{"compound": "CuNbO3F", "space_group": "P-1", "method": "ML-r²SCAN", "F_vib including zero-point energy at 50 K [meV/atom]": 65.3}
{"compound": "LiGeTaO5", "space_group": "P21/c", "method": "ML-r²SCAN", "F_vib including zero-point energy at 50 K [meV/atom]": 73.8}
{"compound": "K3Co3GeRhO9", "space_group": "Pm", "method": "ML-r2SCAN+U", "F_vib including zero-point energy at 50 K [meV/atom]": 60.1}
{"compound": "Ba3CoRhO6", "space_group": "P-1", "method": "ML-r2SCAN+U", "F_vib including zero-point energy at 50 K [meV/atom]": 48.1}
{"compound": "Rb2BaCa3Br10", "space_group": "I4/mcm", "method": "ML-r2SCAN+rVV10", "F_vib including zero-point energy at 50 K [meV/atom]": 16.6}
{"compound": "Ti3Nb9Cu4", "space_group": "P2/c", "method": "ML-r²SCAN", "F_vib including zero-point energy at 50 K [meV/atom]": 30.1}
{"compound": "KCsF3", "space_group": "Pnma", "method": "ML-r²SCAN", "F_vib including zero-point energy at 50 K [meV/atom]": 26.1}
{"compound": "Sr3US6", "space_group": "P21/c", "method": "ML-r²SCAN", "F_vib including zero-point energy at 50 K [meV/atom]": 30.7}